However they are worded, all statements below give machine-learned estimates of the named method's results, not calculations or measurements. Some random noise has been added.

We report the ML-estimated HSE06 pairing energy (energy released on pairing) for neutral defects for F in an interstitial position paired with Zr in an interstitial position in hafnium silicate (I41/amd, no. 141) as about 6.4 eV.
In the case of a complex of a Cl-for-O substitution and a Sn-for-Si substitution in zircon (ZrSiO₄), the E_b (positive means attraction) for neutral pair from neutral constituents from ML-estimated HSE06 is about 1.37 eV.
The ML-estimated r2SCAN+rVV10 number for the relaxed work of separation (impurity left on the energetically preferred surface) of the interface between Rh(111) and rock salt-type LiF(001) containing C at an areal density of 3.5 nm^-2 (remark: this method failed a lab check: a work of adhesion's change between two substrates) is 0.5 J m⁻².
Result for a substitutional Zn atom at an interface site in the Cu/Si(111) stack (remark: an idealized interface), ML-estimated r2SCAN level, bulk-to-interface transfer energy (dopant energy at the best interface site minus that in the semiconductor): -1.8 eV.
The ML-estimated HSE06 result for the binding energy (positive if they attract) (between neutral defects) of the Hf_i–Sb_Si complex in beta-Si3N4 is 3.3 eV.
The best-site segregation energy that ML-estimated r2SCAN assigns to W at an interstitial site at the buried interface of Ni$_{2}$Ga$_{3}$-covered Si(110) (remark: an idealized interface) is about -2.3 eV.
ML-estimated r2SCAN puts the best-site segregation energy for an extra Sc atom between lattice sites placed at the a-Ba$_{0.8}$La$_{0.2}$O$_{1.1}$-on-Si(100) interface (remark: an idealized interface; a learned potential made the glass) at about -1.46 eV.
